Approximate values: calculated results with some random noise added.

[approximate r²SCAN] The diffusion activation energy for diffusion of Rh-site Zn via Rh vacancies in Rh (No. 225, fcc) is 3.20 eV.
For Li_Zn–H_i in InGaZnO4 (No. 10, atomically ordered alloy), the approximate HSE06 (+1/0) donor level above the valence band is -0.01 eV.
Estimated three-dimensional diffusion barrier (upper limit) for Mo migration by the interstitial mechanism in GeO2 (P3121, α-quartz, charge +2, unpaired electrons: 2) (approximate r²SCAN): about 1.32 eV.
The approximate r2SCAN+rVV10 with HSE06 band edges value of the p-SBH for the Zr5Al3C(10-11)/ZnTe(110) contact (remark: this method failed a lab check: a barrier's change between two metals on one substrate) is 0.98 eV.
The approximate PBE0 functional places the (+4/+1) transition level above the valence band for C_N–Ti_Al in wurtzite AlN (No. 186) (remark: C_N–Ti_Al(+4) may not be converged) at 0.13 eV.
According to approximate r2SCAN+rVV10 with HSE06 band edges, the valence band lineup (SiO2 measured from Sr3BiN) for the trigonal SiO2(10-10)/Sr3BiN(110) heterointerface equals -4.30 eV.
In this work, the impurity-vacancy binding energy (positive for attraction) for diffusion of W-site Al via W vacancies in W (No. 229, bcc) at the approximate r²SCAN level is about 0.28 eV.
The vacancy formation energy (Evf) for diffusion of Rh-site Cu via Rh vacancies in Rh (No. 225, fcc), according to approximate r²SCAN, is 2.08 eV.
The approximate HSE06 value of the complex binding energy for neutral pair from neutral constituents (isolated defects minus complex) for Al_Si–Al_Si in β-SiC (remark: Al_Si(0) may not be converged) is about -0.6 eV.
Question: For the interface of In0.0625Al0.625Ga0.3125Sb with AlGaSb (37.5% Al), coherently strained to (001)-oriented InAs, what is the valence band lineup (In0.0625Al0.625Ga0.3125Sb measured from Al0.375Ga0.625Sb) in approximate HSE06+SOC? Answer: about -0.11 eV.
The approximate r²SCAN number for the (+1/0) donor level above the valence band of C_Si–S_O in quartz (SiO2) (No. 154) (remark: C_Si–S_O can rearrange into a lower defect) is about 1.5 eV.
Using approximate r2SCAN with HSE06 band edges, we find that the n-SBH for GdB2 in contact with SiGe(100) (remark: this method failed its lab check; 4f levels left out) is about 0.6 eV.
Evaluating the complex binding energy for Ga_Ge^-1 + V_Ge^0 + h⁺ → (Ga_Ge–V_Ge)^0 (isolated defects minus complex) for Ga_Ge–V_Ge in diamond-cubic Ge (No. 227) with approximate HSE06 gives 0.73 eV.
Result for F_O–Y_Al in sapphire (Al2O3) (remark: some electrons of F_O–Y_Al(-2) may be the host's own), approximate r²SCAN level, (−1/−2) double acceptor level above the valence band: about 6.52 eV.
For a system consisting of diffusion of Cu-site Pd via Cu vacancies in Cu (No. 225, fcc), the approximate r²SCAN impurity-vacancy binding energy (positive for attraction) is 0.1 eV.
The entry for a vertical PdSe2/MoTeS heterostructure of monolayers (remark: this method failed a lab check: barrier for holes) records the approximate r2SCAN+rVV10 with HSE06 band edges valence band lineup (MoTeS measured from PdSe2) as about 0.31 eV.
